tetragonal CuY<sub>12</sub>Zn<sub>3</sub> in P4/mmm, #123 by ML-r2SCAN => Drude plasma energy ħΩ_p 1.91 eV
tetragonal Sn in I4<sub>1</sub>/amd, #141, Ta as a dilute alloying solute by ML-r2SCAN => solution energy relative to the elemental solute 2.21 eV
monolayer WSi2N4 on graphite by ML-r²SCAN+rVV10 => unrelaxed work of separation W<sub>sep</sub> 0.35 J m⁻²
rhombohedral In<sub>3</sub>MoNb<sub>2</sub>S<sub>4</sub>Se<sub>8</sub> in R3m, #160, (11-20) slab by an ML model of the study of adsorption in HSE06 (starting from r²SCAN's structures) => ΔE_N* (HSE06) 1.05 eV
GaW on amorphous Al2O3 by ML-r2SCAN (remark: a learned potential made the glass; this method failed a lab check) => Φ<sub>m</sub>,eff 4.11 eV
hexagonal BaGeO<sub>6</sub>Te in P-6c2, #188, Tl substitutional on Ba (Tl<sub>Ba</sub>) by ML-r²SCAN with HSE06 band edges (remark: further charges may be stable) => (0/−) CTL above the VBM 2.55 eV
1L-TiS<sub>3</sub> on a HfSiS electrode by ML-r²SCAN+rVV10 => unrelaxed work of separation W<sub>sep</sub> 0.33 J m⁻²
Mg2NiAs2O8 in C2/c by ML-r²SCAN+U (remark: without LO-TO splitting) => highest-frequency Γ mode without LO–TO splitting 897 cm-1
triclinic O<sub>12</sub>Y<sub>4</sub>Zr<sub>3</sub> in P1, #1, Y self-interstitial (Y<sub>i</sub>), Δμ at the growth limit of lowest defect ΔH<sub>f</sub> by ML-r²SCAN with HSE06 band edges (remark: further charges may be stable) => formation energy for E<sub>F</sub> in the middle of the band gap 0.49 eV
amorphous As<sub>58</sub>Se<sub>26</sub>Ta<sub>16</sub> by ML-r²SCAN+rVV10 (remark: a learned potential made the glass) => ΔE<sub>f</sub> -0.25 eV/atom
TiS<sub>2</sub> (0001) [P-3m1]/Rb<sub>2</sub>MgH<sub>4</sub> (001) [I4/mmm] heterojunction by ML-r²SCAN+rVV10 with HSE06 band edges => valence band offset E<sub>v</sub>(film) − E<sub>v</sub>(substrate) 0.11 eV
Pm-3m TlBr(110) on I-42m V3S(110) by ML-r²SCAN+rVV10 (remark: this method failed a lab check) => work of separation 1.05 J m⁻²